Values estimated by a neural network for known or invented materials.

We ran ML-r2SCAN+rVV10 on W (110) on top of Zr-terminated CaZrO3 (010) (orthorhombic perovskite type) (remark: this method failed a lab check) and found that its interface separation energy is 1.98 J/m2. We ran ML-r2SCAN+rVV10 on AgMg (110) on top of Ti-terminated Ti5Si3 (0001) (Mn5Si3 type) (remark: this method failed a lab check) and found that its interface separation energy is 2.19 J/m2. When Ir(111) on B-ended NbB2(0001) (aluminium diboride structure) is calculated with ML-r2SCAN+rVV10 (remark: this method failed a lab check), the interface separation energy is 4.31 J/m2. When Sb (0001) on top of NbSi2 (11−21) (C40 type) is calculated with ML-r2SCAN+rVV10 (remark: this method failed a lab check), the interface separation energy is 1.10 J/m2.